Learned estimates of DFT results (not simulated directly)

According to ML-r2SCAN + SOC, triclinic C$_{18}$H$_{42}$O$_2$OsAs$_2$ [P-1] has a r²SCAN bandgap including SOC of 2.45 eV.
At the ML-r2SCAN level, hexagonal Sc$_4$InSe$_2$S [P-6m2] shows a mean ε2 over 800–2500 nm (interband only, no Drude term) of 26.8.